At the ML-r²SCAN with HSE06 band edges level, a carbon-for-antimony substitution (CSb) in CdGa4SSb4 (R3m) (at the chemical potential limit most favorable to the defect) (remark: further charges may be stable) shows a formation energy with the Fermi level at midgap of 1.72 eV. At the ML-r²SCAN+rVV10 level, amorphous Al62C33Zr5 oxide (remark: a learned potential made the glass) shows an E-modulus of 112 GPa. At the ML-r²SCAN level, Ca3In6La9PdRh5 (R-3m) shows a compression modulus of 55 GPa. At the ML-r²SCAN+rVV10 level, two-layer TiTaS4 (remark: this method failed a lab check) shows a reversible work of separation per unit interface area of 0.339 J/m2. According to ML-LDA, C8Cl6Hf11 (P3m1) has a heat of formation of -1.42 eV per atom. At the ML-r²SCAN level, Al3Co on amorphous ZrO2 (remark: a learned potential made the glass; this method failed a lab check) shows a WF_eff of 3.65 eV. At the ML-r²SCAN level, La5Ru3Te2 (I213) shows a plasma frequency of 1.33 eV. At the ML-r²SCAN level, Bi2Cu2O13SrTe3 (P21/c) shows a compression modulus of 70 GPa. At the ML-r²SCAN level, a Rh3Cr gate on a-SiO2 (remark: a learned potential made the glass; this method failed a lab check) shows a WF_eff of 4.51 eV. At the ML-r²SCAN with HSE06 band edges level, a missing copper atom (VCu) in BeCu2S4Si (Pc) (remark: further charges may be stable) shows an E(0/1-) - E_VBM of 0.22 eV. According to ML-HSE06, CeP (F-43m) has an estimated bandgap of 1.39 eV. According to ML-r²SCAN, the (0001) surface of O8RbRe2Tl (P-3m1) has a VBM depth below vacuum of 6.57 eV. At the ML-r²SCAN with HSE06's shift level, non-crystalline S0.58Nb0.39Ge0.03 (remark: a learned potential made the glass; this method failed a lab check) shows an estimated Tauc gap of 2.23 eV. According to ML-r²SCAN+rVV10, the (101) surface of As2O7Th (Imma) has a VBM depth below vacuum of 7.39 eV. According to ML-r²SCAN+rVV10, non-crystalline Nb0.53La0.28Zr0.19O2.12 (remark: a learned potential made the glass) has an energy of formation ΔEf of -3.29 eV per atom. At the ML-r²SCAN level, Y4In3Ga16 (P4/mmm) shows an estimated bandgap of 0.00 eV. According to ML-HSE06, O4RhTa (P21/c) has an estimated bandgap of 2.36 eV. At the ML-RPBE level, the (101) surface of AuNiP4 (P21/c) shows a ΔE_ads(COOH) at the RPBE level of -0.33 eV. According to ML-r²SCAN, CdF18Ge2Hg4 (Cm) has an ε_elec from r2SCAN of 2.76. According to ML-r²SCAN, O2Sc2Sr (C2/m) has an estimated bandgap of 0.00 eV. At the ML-r²SCAN level, a neutral Au vacancy in Sc3AsPdAu5 (P4/mmm) (Au-rich) shows an E_f of 0.78 eV. According to ML-HSE06, the (110) surface of Cs2I4Pt (P4/mmm) (from the bulk band edges) has a VBM depth below vacuum of 4.89 eV. At the ML-r²SCAN level, AsB2N2Pm2Ru (P-4m2) shows a plasma frequency of 3.94 eV. According to ML-r²SCAN, Eu9O19Sb12 (Immm) has a heat of formation of -2.13 eV per atom. At the ML-r²SCAN level, a-W0.57B0.24Zr0.19 (remark: a learned potential made the glass; the modulus is about 15% above a fully relaxed glass's) shows an E-modulus of 209 GPa. According to ML-r²SCAN+rVV10, LaSiTe3 (P21/c) has an electron band mass of 1.00 m₀. At the ML-r²SCAN with hybrid band edges level, a film of a-Dy0.6Mg0.4O0.95N0.24 on 4H-SiC (remark: a learned potential made the glass; this method failed a lab check; 4f levels left out) shows a conduction-band offset ΔEc (Dy0.6Mg0.4O0.95N0.24 relative to 4H-SiC) of -0.28 eV. According to an ML model of the study of adsorption in HSE06+D4 (starting from r²SCAN+rVV10's structures), the (112) surface of Ag6Ba4Pm9SrZn (P4/mmm) has an adsorption energy ΔE_S calculated with HSE06+D4 of -3.65 eV. According to ML-r²SCAN+rVV10, amorphous Sb17Si22Se53In8 (remark: a learned potential made the glass) has an E-modulus of 19.8 GPa. At the ML-HSE06 level, I3K2Mg3Na4Sb3 (P21) shows an electronic part of the relative permittivity (εel) of 5.17. At the ML-r²SCAN level, non-crystalline Zr0.41Ta0.37Pb0.22O1.97 (remark: a learned potential made the glass) shows a dielectric constant κ (static) of 21.6. According to an ML model of a dielectric-dependent hybrid with spin–orbit coupling, the PbZrO3/SrZr0.75Hf0.25O3 heterojunction grown on BaSnO3(001) (remark: this method failed a lab check) has a valence band offset of PbZrO3 with respect to SrZr0.75Hf0.25O3 of 1.23 eV.